# Properties predicted by machine learning (not calculations)

Formula, Symmetry, Theory, Magnitude of the valence-band spin splitting [meV]
NpOF3, "Pa-3, no. 205", ML-r2SCAN + SOC, 0.00
C12H6F2P2O2, "P-1, no. 2", ML-r2SCAN + SOC, 0.00
Ba3WO6, "P2_1/c, no. 14", ML-r2SCAN + SOC, 0.00
Mg2SnI6, P21/c, ML-r2SCAN + SOC, 0.00
Rb3SbS4, Cmc21, ML-r2SCAN + SOC, 0.04
La2ScNbO7, "Imma, no. 74", ML-r2SCAN + SOC, 0.00
LiSrScF6, "Pmn2_1, no. 31", ML-r2SCAN + SOC, 0.29
CaMg2F6, "P-4, no. 81", ML-r2SCAN + SOC, 0.21
CsAlF4, "P-62m, no. 189", ML-r2SCAN + SOC, 0.02
Cs2Cd(N3)4, "C2/m, no. 12", ML-r2SCAN + SOC, 0.00
Ba3YRhO6, "R-3c, no. 167", ML-r2SCAN + SOC, 0.00
TlSF5, "Pnma, no. 62", ML-r2SCAN + SOC, 0.00
Hg2SnSiP4, "Cc, no. 9", ML-r2SCAN + SOC, 2.28
Cs3KSb4Br24, P-1, ML-r2SCAN + SOC, 0.00
C12H11ClF4O, "P-1, no. 2", ML-r2SCAN + SOC, 0.00
Na2SnBr6, "P2_1/c, no. 14", ML-r2SCAN + SOC, 0.00